Surrogate-model predictions (not simulated directly).

## interface of InxAl1−xP (x = 0.6875) with InxGa1−xP (x = 0.25), strained to GaAs (001)
ML-HSE06 + SOC results
remark: this method failed a lab check
electron barrier from the first layer into the second: -0.04 eV

## interface of In0.125Al0.75Ga0.125N with AlxGa1−xN (x = 0.4375), strained to GaN (0001)
ML-HSE06 + SOC results
remark: this method failed a lab check
electron barrier from the first layer into the second: 0.02 eV

## interface of GaAs with InxAl1−xAs (x = 0.125), strained to In0.1875Ga0.8125Sb (001)
ML-HSE06 + SOC results
remark: this method failed a lab check
electron barrier from the first layer into the second: 0.68 eV

## interface of InxGa1−xN (x = 0.125) with In0.125Al0.375Ga0.5N, strained to GaN (0001)
ML-HSE06 + SOC results
remark: this method failed a lab check
electron barrier from the first layer into the second: 0.41 eV

## interface of Si0.625Ge0.25Sn0.125 with AlAs, strained to Si0.75Ge0.25 (001)
ML-HSE06 + SOC results
remark: this method failed a lab check
electron barrier from the first layer into the second: 0.09 eV

## interface of AlxGa1−xAs (x = 0.6875) with In0.625Al0.375As0.375Sb0.625, strained to GaSb (001)
ML-HSE06 + SOC results
remark: this method failed a lab check
electron barrier from the first layer into the second: 0.08 eV

## interface of GaN with In0.1875Al0.3125Ga0.5N, strained to Al0.5625Ga0.4375N (10−10)
ML-HSE06 + SOC results
remark: this method failed a lab check
electron barrier from the first layer into the second: -0.21 eV

## Si0.375Ge0.5625Sn0.0625/Zn0.3125Cd0.6875S0.9375Se0.0625 on Si0.75Ge0.25(001)
ML-HSE06 + SOC results
remark: this method failed a lab check
electron barrier from the first layer into the second: -0.36 eV

## interface of Si1−xGex (x = 0.03125) with Si1−xGex (x = 0.0625), strained to In0.25Ga0.75As (110)
ML-HSE06 + SOC results
remark: this method failed a lab check
electron barrier from the first layer into the second: 0.04 eV

## interface of InxGa1−xSb (x = 0.6875) with InxAl1−xSb (x = 0.1875), strained to InAs0.375P0.625 (001)
ML-HSE06 + SOC results
remark: this method failed a lab check
electron barrier from the first layer into the second: 0.39 eV

## interface of CdSe with AlxGa1−xSb (x = 0.3125), strained to ZnTe (110)
ML-HSE06 + SOC results
remark: this method failed a lab check
electron barrier from the first layer into the second: 1.02 eV

## interface of In0.625Al0.375As0.5625Sb0.4375 with InAs1−xPx (x = 0.6875), strained to InP (001)
ML-HSE06 + SOC results
remark: this method failed a lab check
electron barrier from the first layer into the second: -0.43 eV

## interface of In0.125Al0.125Ga0.75As0.625P0.375 with In0.25Al0.75As0.875P0.125, strained to GaAs (001)
ML-HSE06 + SOC results
remark: this method failed a lab check
electron barrier from the first layer into the second: -0.02 eV

## interface of InxAl1−xAs (x = 0.25) with Si1−xGex (x = 0.84375), strained to InP (110)
ML-HSE06 + SOC results
remark: this method failed a lab check
electron barrier from the first layer into the second: -0.71 eV

## interface of InxGa1−xAs (x = 0.5625) with InP, strained to Hg0.1875Cd0.8125S (110)
ML-HSE06 + SOC results
remark: this method failed a lab check
electron barrier from the first layer into the second: 0.31 eV

## interface of Si0.25Ge0.6875Sn0.0625 with ZnxMg1−xS (x = 0.0625), strained to GaP (001)
ML-HSE06 + SOC results
remark: this method failed a lab check
electron barrier from the first layer into the second: 0.49 eV

## interface of Ge with Si1−xGex (x = 0.1875), strained to GaAs (110)
ML-HSE06 + SOC results
remark: this method failed a lab check
electron barrier from the first layer into the second: -0.34 eV

## interface of GaAs1−xSbx (x = 0.375) with Hg0.4375Zn0.125Mg0.4375S0.75Te0.25, strained to InP (110)
ML-HSE06 + SOC results
remark: this method failed a lab check
electron barrier from the first layer into the second: -0.23 eV

## interface of InxAl1−xP (x = 0.5625) with AlAs, strained to In0.5Al0.5As (001)
ML-HSE06 + SOC results
remark: this method failed a lab check
electron barrier from the first layer into the second: -0.07 eV

## interface of InxAl1−xAs (x = 0.3125) with InxGa1−xP (x = 0.875), strained to GaAs (001)
ML-HSE06 + SOC results
remark: this method failed a lab check
electron barrier from the first layer into the second: -0.38 eV

## interface of Hg0.625Zn0.375S0.8125Te0.1875 with Si, strained to Zn0.0625Cd0.9375S (001)
ML-HSE06 + SOC results
remark: this method failed a lab check
electron barrier from the first layer into the second: 0.27 eV

## interface of HgxZn1−xTe (x = 0.125) with InAs1−xSbx (x = 0.0625), strained to In0.25Al0.75As (001)
ML-HSE06 + SOC results
remark: this method failed a lab check
electron barrier from the first layer into the second: -1.30 eV

## interface of ZnTe with Zn0.75Cd0.1875Mg0.0625Se, strained to Zn0.625Cd0.375Se (001)
ML-HSE06 + SOC results
remark: this method failed a lab check
electron barrier from the first layer into the second: -0.97 eV

## interface of Al0.1875Ga0.8125As0.0625P0.9375 with GaAs1−xPx (x = 0.25), strained to Al0.3125Ga0.6875P (001)
ML-HSE06 + SOC results
remark: this method failed a lab check
electron barrier from the first layer into the second: 0.08 eV

## interface of InP1−xSbx (x = 0.375) with In0.6875Al0.3125As0.5625Sb0.4375, strained to GaSb (001)
ML-HSE06 + SOC results
remark: this method failed a lab check
electron barrier from the first layer into the second: 0.18 eV

## interface of In0.4375Al0.1875Ga0.375P with CdS, strained to InP (001)
ML-HSE06 + SOC results
remark: this method failed a lab check
electron barrier from the first layer into the second: -0.61 eV

## interface of GaAs1−xPx (x = 0.4375) with AlxGa1−xAs (x = 0.875), strained to GaAs (001)
ML-HSE06 + SOC results
remark: this method failed a lab check
electron barrier from the first layer into the second: -0.09 eV

## interface of Al0.3125Ga0.6875As0.875P0.125 with GaAs1−xPx (x = 0.375), strained to GaAs (110)
ML-HSE06 + SOC results
remark: this method failed a lab check
electron barrier from the first layer into the second: -0.17 eV

## interface of AlAs1−xSbx (x = 0.8125) with In0.8125Ga0.1875As0.8125Sb0.1875, strained to GaSb (001)
ML-HSE06 + SOC results
remark: this method failed a lab check
electron barrier from the first layer into the second: -1.24 eV

## AlP/Al0.9375Ga0.0625As on GaAs(001)
ML-HSE06 + SOC results
remark: this method failed a lab check
electron barrier from the first layer into the second: 0.48 eV

## InSb/MgSe on AlP0.5Sb0.5(001)
ML-HSE06 + SOC results
remark: this method failed a lab check
electron barrier from the first layer into the second: 0.65 eV

## interface of CdS1−xSex (x = 0.3125) with AlxGa1−xSb (x = 0.5625), strained to InAs0.6875P0.3125 (001)
ML-HSE06 + SOC results
remark: this method failed a lab check
electron barrier from the first layer into the second: 1.10 eV